crystal  functional  work per unit area to rigidly separate the interface [J/m²]
NiAl (110)/1L-ZrS₂ contact  ML-r2SCAN+rVV10  0.89
TiC (100)/1L-SnSe contact  ML-r2SCAN+rVV10  0.75
Os (0001)/1L-PtS₂ contact  ML-r2SCAN+rVV10  1.91
monolayer SnS2 on Y(0001)  ML-r2SCAN+rVV10  8.66
PdBi₂/1L-BiOBr contact  ML-r2SCAN+rVV10  0.28
monolayer SnSe2 on Ti3C2Cl2  ML-r2SCAN+rVV10  0.23
TiTe₂/1L-GaSe contact  ML-r2SCAN+rVV10  0.25
Ag (100)/1L-PbI₂ contact  ML-r2SCAN+rVV10  0.40
Y (0001)/1L-BiOI contact  ML-r2SCAN+rVV10  1.30
TiN (110)/1L-MoS₂ contact  ML-r2SCAN+rVV10  1.31
monolayer SnSe on WSi2(110)  ML-r2SCAN+rVV10  1.54
Td-WTe₂/1L-ZrNCl contact  ML-r2SCAN+rVV10  0.22
ZrTe₂/1L-h-BN contact  ML-r2SCAN+rVV10  0.25
PtTe/1L-InSe contact  ML-r2SCAN+rVV10  0.31
monolayer HfS2 on NiSi2(110)  ML-r2SCAN+rVV10  0.36